# Machine-learning estimates for materials that may not exist

SiNiTa$_2$O$_8$ (P2) / ML-HSE06 / high-frequency dielectric constant: 4.36
BaNa$_2$Lu$_2$Sn$_3$O$_{10}$ (P$\bar{4}$3m) / ML-r2SCAN / ion-clamped dielectric constant (r²SCAN): 4.65
PaHTeS (R3m) / ML-r2SCAN and r2SCAN+rVV10 / high-frequency dielectric constant: 11.1
V$_3$(O$_2$)F$_{13}$ (C2) / ML-HSE06 / high-frequency dielectric constant: 2.39
Rb$_2$CW$_3$O$_{12}$ (R$\bar{3}$m) / ML-r2SCAN / ion-clamped dielectric constant (r²SCAN): 4.49
Ca$_3$Bi$_4$O$_9$ (R3) / ML-HSE06 / high-frequency dielectric constant: 4.48
Mn$_3$Se$_2$S (Pmn2$_1$) / ML-r2SCAN+rVV10 and PBEsol+U / high-frequency dielectric constant: 6.85
ZnAl$_2$SiN$_4$ (Pmn2$_1$) / ML-r2SCANh / high-frequency dielectric constant: 4.34
CaBi$_2$O$_4$ (Pnma) / ML-HSE06 / high-frequency dielectric constant: 5.04
CsPF6 (R-3) / ML-HSE06 / high-frequency dielectric constant: 1.90
CaAl$_2$Ge$_2$O$_8$ (C2/c) / ML-r2SCAN / high-frequency dielectric constant: 2.67
Li$_3$Ca$_3$P$_3$Pd$_2$O$_{16}$ (Imm2) / ML-HSE06 / high-frequency dielectric constant: 3.30
yttrium heptatantalate (YTa$_7$O$_{19}$) (P$\bar{6}$c2) / ML-HSE06 / high-frequency dielectric constant: 4.65
LiRa$_2$ReO$_6$ (P$\bar{1}$) / ML-r2SCAN / high-frequency dielectric constant: 4.41
CuOCN (P21/m) / ML-HSE06 / high-frequency dielectric constant: 3.29
Ga$_{24}$OsB$_7$N$_{32}$ (P1) / ML-HSE06 / high-frequency dielectric constant: 5.39
CsLiInGe$_2$Br$_7$ (P$\bar{1}$) / ML-HSE06 / high-frequency dielectric constant: 4.20
Ba$_2$LaMoO$_6$ (C2/m) / ML-HSE06 / high-frequency dielectric constant: 4.58
Zn$_2$PtO$_4$ (Imma) / ML-r2SCAN / high-frequency dielectric constant: 5.57
InNb3O9 (C2/c) / ML-r2SCAN / ion-clamped dielectric constant (r²SCAN): 3.35
bismuth antimonate (BiSbO$_4$) (P2/c) / ML-r2SCAN / high-frequency dielectric constant: 5.08
LaCu2SiSeS3 (P1) / ML-r2SCAN / high-frequency dielectric constant: 7.56
Zn$_3$TeSe$_2$ (Imm2) / ML-r2SCAN / ion-clamped dielectric constant (r²SCAN): 6.94
ordered ZnSnAs$_{1.5}$P$_{0.5}$ (C2) / ML-r2SCAN / ion-clamped dielectric constant (r²SCAN): 12.8
HNbWO6 (P-421m) / ML-HSE06 / high-frequency dielectric constant: 4.62
TiScSbO$_6$ (P6$_3$/mmc) / ML-r2SCANh / high-frequency dielectric constant: 4.59
Na2Ba2UO2Se4 (P-1) / ML-HSE06 / high-frequency dielectric constant: 4.79
Y$_2$Mg$_2$Bi$_4$MoO$_{14}$ (C2) / ML-r2SCAN / ion-clamped dielectric constant (r²SCAN): 4.96
KFeAlF$_6$ (Pmn2$_1$) / ML-HSE06 / high-frequency dielectric constant: 2.02
PbAs$_2$O$_7$ (C2/c) / ML-r2SCAN / ion-clamped dielectric constant (r²SCAN): 3.58
Zr$_{26}$TiO$_{54}$ (Fm$\bar{3}$m) / ML-HSE06 / high-frequency dielectric constant: 4.76
Ba3Ca3Sb2N2 (P63/mmc) / ML-r2SCAN / ion-clamped dielectric constant (r²SCAN): 8.7